Machine-learning estimates, not calculations

cubic scandium arsenide (100) grown on tetragonal Zr2Ni(110) | estimated r²SCAN+rVV10 | work of separation per unit area 2.32 J/m2
tetragonal pentamolybdenum trisilicide (110) grown on orthorhombic barium chloride (100) | estimated r²SCAN+rVV10 (remark: this method failed a lab check: work of separation) | work of separation per unit area 0.82 J/m2